Estimated by a model fitted to DFT

Q: What does estimated r2SCAN+rVV10 give for Ag$_2$F(01$\bar{1}$1) on a CaZnF$_4$(112) substrate (remark: this method failed a lab check: work of separation)?
A: The ideal work of separation is 0.7 J/m2.

Q: What does estimated r2SCAN+rVV10 give for V$_3$B$_2$(100) on a Cr(100) substrate?
A: The ideal work of separation is 4.9 J/m2.

Q: What does estimated r2SCAN+rVV10 give for Ta$_2$B(001) on a NdN(100) substrate (remark: this method failed a lab check: work of separation)?
A: The ideal work of separation is 2.8 J/m2.

Q: What does estimated r2SCAN+rVV10 give for ScAl$_3$(100) on a ZnSb$_2$O$_6$(100) substrate (remark: this method failed a lab check: work of separation)?
A: The ideal work of separation is 3.6 J/m2.

Task: estimate the estimated r2SCAN+rVV10 result for BiInO$_3$(010) on a Cu$_2$O(110) substrate.
Answer: ideal work of separation 1.5 J/m2

Q: What does estimated r2SCAN+rVV10 give for VN(100) on a Mo(110) substrate?
A: The ideal work of separation is 3.1 J/m2.

Task: estimate the estimated r2SCAN+rVV10 result for PtGe$_2$(010) on a Ti$_5$Si$_4$(001) substrate.
Answer: ideal work of separation 2.5 J/m2

Task: estimate the estimated r2SCAN+rVV10 result for hexagonal Co(0001) on a CaZnF$_4$(001) substrate (remark: this method failed a lab check: work of separation).
Answer: ideal work of separation 0.6 J/m2

Q: What does estimated r2SCAN+rVV10 give for HoAs(100) on a LaSe(100) substrate?
A: The ideal work of separation is 0.9 J/m2.

Q: What does estimated r2SCAN+rVV10 give for trigonal GeO$_2$(10$\bar{1}$1) on a Ba$_4$As$_2$O(001) substrate?
A: The ideal work of separation is 1.5 J/m2.

Q: What does estimated r2SCAN+rVV10 give for Os(0001) on TiSi(210) (FeB structure) (remark: this method has passed no lab check, and failed one on pairs that react)?
A: The ideal work of separation is 4.6 J/m2.

Q: What does estimated r2SCAN+rVV10 give for PdCoO$_2$(0001) on a Ti$_3$Se$_4$(10$\bar{1}$0) substrate?
A: The ideal work of separation is 3 J/m2.

Task: estimate the estimated r2SCAN+rVV10 result for SnSe(100) (Pnma) on a La$_2$O$_2$Te(101) substrate.
Answer: ideal work of separation 0.6 J/m2

Q: What does estimated r2SCAN+rVV10 give for YCu$_5$(0001) on a MgMoN$_2$(0001) substrate (remark: this method failed a lab check: work of separation)?
A: The ideal work of separation is 2.1 J/m2.

Q: What does estimated r2SCAN+rVV10 give for LaRh(001) on a Pd$_4$S(100) substrate?
A: The ideal work of separation is 3.2 J/m2.

Task: estimate the estimated r2SCAN+rVV10 result for Y$_2$C(0001) on a Fe(111) substrate.
Answer: ideal work of separation 2.7 J/m2